Rough figures, taken from calculations and perturbed at random

Calculations on the nearest-neighbour pair of S on the N sublattice and Be at a site normally held by Al in w-AlN with approximate HSE06 yield a transition level above valence band (+1/0) of -0.55 eV.